Machine-learning estimates, not calculations

We ran estimated r²SCAN+rVV10 on R32 Ni3S2(10-11) on Fm-3m Ag(110) and found that its separation work is 1.4 J m⁻². When LuRh2(110) on top of trigonal SiO2(10-10) is calculated with estimated r²SCAN+rVV10 (remark: this method failed a lab check: work of separation), the separation work is 3.1 J m⁻². When YNi2(100) on top of YMg(100) is calculated with estimated r²SCAN+rVV10, the separation work is 2.6 J m⁻². When Cu2O(111) (cuprite structure) with a Ga(010) overlayer is calculated with estimated r²SCAN+rVV10 (remark: this method failed a lab check: a work of adhesion's change between two substrates), the ideal work of separation (W_sep) is 1.8 J m⁻².